Neural-network predictions for materials that may not exist.

Q: What does ML-DFT-r2SCAN give for the (021) face of NaSrZrPO₆ (space group Cmcm, No. 63)?
A: The ionization potential (IP) is 5.44 eV.

Task: estimate the ML-DFT-r2SCAN result for the (0001) surface of SrLa4Hf3O13 (space group P-3).
Answer: ionization potential (IP) 5.02 eV

Q: What does ML-DFT-r2SCAN give for the (100) face of Ba₃Al₃N₅ (space group P2₁3, No. 198)?
A: The ionization potential (IP) is 2.07 eV.

Task: estimate the ML-DFT-r2SCAN result for the (11-1) surface of CaB2O2(OH)4 (space group C2/c).
Answer: ionization potential (IP) 6.44 eV

Q: What does ML-r²SCAN+rVV10 give for the (101̄4) face of MgGeSe₂ (space group R3̄m, No. 166)?
A: The ionization potential (IP) is 4.48 eV.

Task: estimate the ML-DFT-r2SCAN result for the (010) face of calcium zirconate (CaZrO₃) (space group C2/c, No. 15).
Answer: ionization potential (IP) 5.55 eV

Task: estimate the ML-DFT-r2SCAN result for the (112) face of Li₄Sr₃Si₂N₆ (space group C2/m, No. 12).
Answer: ionization potential (IP) 2.48 eV

Q: What does ML-DFT-r2SCAN give for the (100) face of strontium aluminate (SrAl₂O₄) (space group Fd3̄m, No. 227)?
A: The ionization potential (IP) is 4.76 eV.

Task: estimate the ML-r²SCAN+U result for the (511) face of Cu₂HgO₂ (space group C2/m, No. 12).
Answer: ionization potential (IP) 5.34 eV

Q: What does ML-r²SCAN+rVV10 give for the (011̄2) face of LiGeSeS (space group P3, No. 143)?
A: The ionization potential (IP) is 5.54 eV.

Q: What does ML-r²SCAN+U+rVV10 give for the (001) face of tungsten trioxide (WO₃) (space group P2₁/c, No. 14)?
A: The ionization potential (IP) is 8.12 eV.

Task: estimate the ML-DFT-r2SCAN result for the (001) face of monoclinic cadmium metasilicate.
Answer: ionization potential (IP) 6.94 eV

Q: What does ML-r²SCAN+rVV10 give for the (001) surface of BaWSe4 (space group I41/acd)?
A: The ionization potential (IP) is 6.00 eV.

Q: What does ML-DFT-r2SCAN give for the (001) face of AgGaGeSe₄ (space group I4̄, No. 82)?
A: The ionization potential (IP) is 5.81 eV.

Task: estimate the ML-r²SCAN+rVV10 result for the (130) face of MgBeZn₃Sn₂S₅ (space group Imm2, No. 44).
Answer: ionization potential (IP) 4.92 eV

Q: What does ML-r²SCAN+rVV10 give for the (101) surface of Na4Sr3CaPr4Se9O3 (space group Pnma) (remark: 4f levels left out)?
A: The ionization potential (IP) is 4.40 eV.